Machine-learning estimates, not calculations

Task: estimate the ML-r2SCAN+rVV10 result for P4/mmm TiAl(101) on Pm-3m TbHg(100).
Answer: ideal work of separation (W_sep) 2.75 J/m^2

Task: estimate the ML-r2SCAN+rVV10 result for PtCoO₂ (0001) (R3̄m) on a cobalt chromite (111) (Fd3̄m) substrate (remark: this method failed a lab check: work of separation).
Answer: ideal work of separation (W_sep) 2.28 J/m^2

Q: What does ML-r2SCAN+rVV10 give for Pm-3m YZn(110) on Pbam Y4C5(010)?
A: The ideal work of separation (W_sep) is 2.57 J/m^2.

Task: estimate the ML-r2SCAN+rVV10 result for Pm-3m NdCd(100) on P21/m ZrS3(001) (remark: this method failed a lab check: work of separation).
Answer: ideal work of separation (W_sep) 2.64 J/m^2